# Values estimated by a neural network for real and hypothetical materials (not first-principles results)

1. Sn3VMn5 (space group P63/mcm), neutral Sn vacancy defect, under tin-rich conditions: ML-r²SCAN formation energy 1.6 eV